Machine-learning estimates, not calculations

Compound	Method	Remark	Result
Pm-3m SmRh (110)/I4/mmm Ca4Sb2O (001)	ML-predicted r2SCAN+rVV10	this method failed a lab check: work of separation	work of separation (WoS) 1.07 J m-2
osmium (0001)/beryllium aluminate (100) (olivine type)	ML-predicted r2SCAN+rVV10	this method failed a lab check: a work of adhesion's change between two substrates	interfacial cleavage energy 1.57 J m-2
P6_3/mmc Ti2GaN (0001)/P6_3/mmc cobalt (10-10)	ML-predicted r2SCAN+rVV10	-	work of separation (WoS) 5.39 J m-2
P4/mmm FeNi (100)/Cmcm Fe3Al2Si4 (001)	ML-predicted r2SCAN+rVV10	-	work of separation (WoS) 4.23 J m-2
P-31m ditantalum nitride (10-10)/Pm-3m PrMg (111)	ML-predicted r2SCAN+rVV10	-	work of separation (WoS) 3 J m-2
P6_3/mmc titanium (10-10)/I-42m V3S (100)	ML-predicted r2SCAN+rVV10	-	work of separation (WoS) 4.39 J m-2
F-43m NiMnSb(100) on Pnma TiB(101)	ML-predicted r2SCAN+rVV10	-	work of separation (WoS) 3.82 J m-2
Cmcm chromium monoboride (111)/I4/mmm hafnium dihydride (101)	ML-predicted r2SCAN+rVV10	-	work of separation (WoS) 3.27 J m-2
nickel monoaluminide (110)/yttrium fluoride (001) (β-YF3 type)	ML-predicted r2SCAN+rVV10	this method failed a lab check: a work of adhesion's change between two substrates	interfacial cleavage energy 0.64 J m-2
Pm-3m TbHg (100)/I4/m Hf5Te4 (110)	ML-predicted r2SCAN+rVV10	-	work of separation (WoS) 1.75 J m-2
Pca2_1 zirconia (100)/Pnma Sr3GeO (010)	ML-predicted r2SCAN+rVV10	-	work of separation (WoS) 1.7 J m-2
I4/mmm Ba2ZrO4 (001)/I4/mmm Ba4Sb2O (001)	ML-predicted r2SCAN+rVV10	-	work of separation (WoS) 0.57 J m-2
F-43m aluminum arsenide (111)A/R-3m NaHoS2 (0001)	ML-predicted r2SCAN+rVV10	-	work of separation (WoS) 0.74 J m-2
Fm-3m lead (100)/Pnma Ba3GeO (010)	ML-predicted r2SCAN+rVV10	this method failed a lab check: work of separation	work of separation (WoS) 0.71 J m-2
P6_3/mmc ZrNi3 (0001)/Pnma InSbS3 (001)	ML-predicted r2SCAN+rVV10	this method failed a lab check: work of separation	work of separation (WoS) 2.28 J m-2
ruthenium (0001)/Sr-terminated strontium zirconate (010) (orthorhombic perovskite type)	ML-predicted r2SCAN+rVV10	this method failed a lab check: a work of adhesion's change between two substrates	interfacial cleavage energy 1.11 J m-2
Pm-3m AuZn (111)/R-3m Bi2Te2Se (0001)	ML-predicted r2SCAN+rVV10	this method failed a lab check: work of separation	work of separation (WoS) 0.79 J m-2
Ibam silicon diselenide (010)/F-43m zinc telluride (100)	ML-predicted r2SCAN+rVV10	-	work of separation (WoS) 0.35 J m-2
Cmcm HfTe5(010) on P63/mmc Ti3SiC2(0001)	ML-predicted r2SCAN+rVV10	-	work of separation (WoS) 2.44 J m-2
Pmn2_1 tungsten ditelluride (001)/Fd-3m LaMg2 (111)	ML-predicted r2SCAN+rVV10	-	work of separation (WoS) 1.33 J m-2
Fm-3m lead (111)/R-3m RbNdO2 (0001)	ML-predicted r2SCAN+rVV10	this method failed a lab check: work of separation	work of separation (WoS) 0.39 J m-2
P63/mmc PtSn(10-10) on Fm-3m Co2FeSi(100)	ML-predicted r2SCAN+rVV10	-	work of separation (WoS) 2.46 J m-2
Cmcm CaAg (010)/Immm CsS (101)	ML-predicted r2SCAN+rVV10	this method failed a lab check: work of separation	work of separation (WoS) 1.17 J m-2
I4/mmm barium orthostannate (001)/I4/mmm Sr4P2O (001)	ML-predicted r2SCAN+rVV10	-	work of separation (WoS) 0.84 J m-2